Machine-learning estimates, not calculations

Crystal & Theory & Work of separation [J/m²] \\
\hline
P63mc ZnO(11-20) on R-3 CaPtF6(01-12) & estimated r2SCAN+rVV10 & 0.96 \\
bcc K (110)/rhombohedral As (0001) interface & estimated r2SCAN+rVV10 & 0.65 \\